Surrogate-model predictions

Compound	Functional	Remark	Work of separation [J/m²]
Fd-3m Fe3O4 (100)/Fm-3m Na2Se (111) interface	ML-estimated r²SCAN+rVV10	this method failed a lab check: work of separation	0.8